P4_2/mnm iridium oxide (100)/P4mm barium titanate (210) Schottky contact | ML-r²SCAN+rVV10 with HSE06 band edges (remark: this method failed a lab check) | electron barrier height: 1.2 eV
Ti-Te-O glass (cation ratio Ti:Te = 89:11) | ML-r²SCAN+rVV10 (remark: a learned potential made the glass) | modulus of elasticity: 107 GPa
Hf3O(11-22) surface in P-31c | ML-r²SCAN+rVV10 | electron work function: 3.7 eV
Si-S-Ge-As glass (30 at.% S, 27 at.% Ge and 11 at.% As, balance Si) | ML-r²SCAN+D3 (remark: a learned potential made the glass) | formation energy per atom: -0.2 eV atom⁻¹
indium tungsten gallium aluminum oxide glass (W/(In+W+Ga+Al) = 0.21, Ga/(In+W+Ga+Al) = 0.07, Al/(In+W+Ga+Al) = 0.04) | ML-r²SCAN with HSE06's shift (remark: a learned potential made the glass; this method failed a lab check) | predicted Tauc gap energy E_T: 3.4 eV
Ni4Sb9Pt2 in Pmm2 | ML-DFT (r2SCAN) | predicted band gap E_g: 0.0 eV
stack of two NaNiPO3F(OH) monolayers | ML-r²SCAN+rVV10 (remark: this method failed a lab check) | separation energy per unit area: 0.56 J m-2
Mg3Pt2AuGa3 in P-62m | ML-DFT (r2SCAN) | ΔE_f: -0.6 eV atom⁻¹
KBaYB6O12 in R3 | ML-r²SCAN+rVV10 | shear elastic modulus: 23 GPa
AuSn deposited on a-SiO2 | ML-DFT (r2SCAN) (remark: a learned potential made the glass; this method failed a lab check) | effective work function: 4.2 eV
ErZnGa in P-62m, Zn–Ga exchange defect, charge: 0 | ML-DFT (r2SCAN) | formation energy of a close antisite pair: 0.7 eV
palladium silicide in contact with InAlP2 (110) | ML-DFT (r2SCAN) | interface energy: 0.9 J m-2